Learned estimates of DFT results for materials that may not exist:

Calculations on the (113) facet of ErPt2Si2 (space group P4/nmm) with ML-r²SCAN yield a surface energy of 1.43 J/m2.